{"formula": "2L-LiNH3Br", "xc": "ML-r2SCAN+rVV10", "remark": "this method failed a lab check", "work of adhesion [J/m²]": 0.303}
{"formula": "2L-FeAs3", "xc": "ML-r2SCAN+rVV10", "remark": "this method failed a lab check", "work of adhesion [J/m²]": 0.413}